Machine-learning estimates, not calculations

ML-predicted r2SCAN+rVV10 predicts that Fd-3m C(100) on I-42d ZnGeAs2(100) has an ideal work of separation of 2.89 J/m2. ML-predicted r2SCAN+rVV10 predicts that a hexagonal Ti2AlC(0001)/marcasite-type CuSe2(010) stack has an ideal work of separation of 3.97 J/m2. ML-predicted r2SCAN+rVV10 predicts that an orthorhombic SrSnO3(001)/spinel Mg2GeO4(110) stack has an ideal work of separation of 3.14 J/m2. ML-predicted r2SCAN+rVV10 predicts that a trigonal Mg3Nb6O11(10-10)/orthorhombic InGaN2(100) [wurtzite (11-20)] stack has an ideal work of separation of 1.79 J/m2. ML-predicted r2SCAN+rVV10 gives a ferroelectric orthorhombic ZrO2(100)/tetragonal BaS3(001) stack an ideal work of separation of 0.58 J/m2. ML-predicted r2SCAN+rVV10 predicts that Fd-3m ZrW2(100) on Ibam SiSe2(010) (remark: this method failed a lab check: work of separation) has an ideal work of separation of 2.55 J/m2. ML-predicted r2SCAN+rVV10 gives Immm Ti3B4(001) on P63/mmc Ti2AlN(10-10) an ideal work of separation of 2.63 J/m2. ML-predicted r2SCAN+rVV10 gives Cmcm CaAg(010) on Fm-3m TaN(100) an ideal work of separation of 1.24 J/m2. ML-predicted r2SCAN+rVV10 gives a tetragonal Nb5Ge3(110)/orthorhombic W2C(010) stack an ideal work of separation of 5.1 J/m2. ML-predicted r2SCAN+rVV10 predicts that R3m ZrCl2(0001) on P42/mnm TiO2(110) has an ideal work of separation of 0.32 J/m2. ML-predicted r2SCAN+rVV10 predicts that a hexagonal Zr5Si3(10-10)/cubic TaC(100) stack has an ideal work of separation of 3.18 J/m2. ML-predicted r2SCAN+rVV10 gives an α-Th(111)/cubic SrZrO3(100) stack (remark: this method failed a lab check: work of separation) an ideal work of separation of 1.39 J/m2. ML-predicted r2SCAN+rVV10 predicts that the interface between Ga(010) and Li3PO4(010) (lithiophosphate type) (remark: this method failed a lab check: a work of adhesion's change between two substrates) has an ideal work of separation of 0.37 J/m2. ML-predicted r2SCAN+rVV10 gives the interface between Hf(0001) and W-terminated W2B(001) (CuAl2 type) (remark: this method has passed no lab check, and failed one on pairs that react) an ideal work of separation of 5.18 J/m2. ML-predicted r2SCAN+rVV10 gives Pm-3m VRh3(100) on Ibam Ti6Ge5(010) an ideal work of separation of 4.36 J/m2. ML-predicted r2SCAN+rVV10 predicts that a cubic ZnAl2O4(111)/foordite SnNb2O6(100) stack has an ideal work of separation of 2.2 J/m2. ML-predicted r2SCAN+rVV10 predicts that a tetragonal CuAu(001)/B27-TiB(001) stack has an ideal work of separation of 4.11 J/m2. ML-predicted r2SCAN+rVV10 predicts that Cmc21 BaZnF4(010) on C2/m HgCdO2(11-1) has an ideal work of separation of 0.55 J/m2. ML-predicted r2SCAN+rVV10 predicts that an orthorhombic PdSi(011)/cubic LuS(100) stack has an ideal work of separation of 1.93 J/m2. ML-predicted r2SCAN+rVV10 predicts that P-31c Ti6O(0001) on R-3m SmSI(0001) (remark: this method failed a lab check: work of separation) has an ideal work of separation of 1.03 J/m2. ML-predicted r2SCAN+rVV10 predicts that the interface between Pd(111) and HfGeO4(112) (scheelite type) (remark: this method failed a lab check: a work of adhesion's change between two substrates) has an ideal work of separation of 1.6 J/m2. ML-predicted r2SCAN+rVV10 gives Fd-3m Pd13Te3(111) on P-3m1 Sb2Te(0001) an ideal work of separation of 1.99 J/m2. ML-predicted r2SCAN+rVV10 predicts that the interface between Be(0001) and TiO2(110) (rutile structure) (remark: this method failed a lab check: a work of adhesion's change between two substrates) has an ideal work of separation of 1.71 J/m2. ML-predicted r2SCAN+rVV10 gives the interface between Mg(0001) and Mo2C(101) (ζ-Fe2N type) (remark: this method has passed no lab check, and failed one on pairs that react) an ideal work of separation of 2.63 J/m2. ML-predicted r2SCAN+rVV10 gives a rhombohedral Ni3S2(10-11)/tetragonal CuInS2(110) stack (remark: this method failed a lab check: work of separation) an ideal work of separation of 0.69 J/m2. ML-predicted r2SCAN+rVV10 predicts that P63mc KSnAs(10-10) on I4/mmm Ba2ZrO4(001) has an ideal work of separation of 0.71 J/m2. ML-predicted r2SCAN+rVV10 predicts that a loellingite FeAs2(010)/δ-ZnCl2(110) stack has an ideal work of separation of 0.57 J/m2. ML-predicted r2SCAN+rVV10 gives a MAX-phase V2GaC(0001)/monoclinic Cu2SnS3(010) stack (remark: this method failed a lab check: work of separation) an ideal work of separation of 3.51 J/m2. ML-predicted r2SCAN+rVV10 predicts that R-3 Ba2BiSbO6(01-12) on Fm-3m SrS(100) has an ideal work of separation of 0.74 J/m2. ML-predicted r2SCAN+rVV10 gives a wurtz-stannite Cu2MgSiS4(010)/orthorhombic CuSbS2(001) stack an ideal work of separation of 0.77 J/m2. ML-predicted r2SCAN+rVV10 predicts that a tetragonal WSi2(001)/orthorhombic W2C(010) stack has an ideal work of separation of 4.58 J/m2. ML-predicted r2SCAN+rVV10 predicts that an InSe(0001) (P-6m2)/cubic GeTe(110) stack has an ideal work of separation of 0.25 J/m2.